These calculated values have been blurred a little, so none is exact

Compound; Symmetry; Case; Method; Pair binding energy (C_Si(+1) + Ge_Si(0) → C_Si–Ge_Si(+1)) [eV]
α-quartz SiO2; P3221; C substituting for Si next to Ge on the Si sublattice; approximate HSE06; 0.49